ML estimates for known or invented materials (not first-principles results)

Calculations on CeTeF (space group P4/nmm) with ML-r²SCAN and r²SCAN+rVV10 yield a low-frequency dielectric constant of 20.8.
Calculations on U3GePb3F20 (space group Fm-3m) with ML-r²SCAN+U and HSE06 yield a low-frequency dielectric constant of 14.7.